Surrogate-model predictions

At the ML-HSE06 level, a nearest-neighbor Cu_i–Ni_i pair in monoclinic HfO2 in P21/c, monoclinic (remark: shallow levels aren't counted) shows an E_c − ε(+5/+4) of 5.05 eV.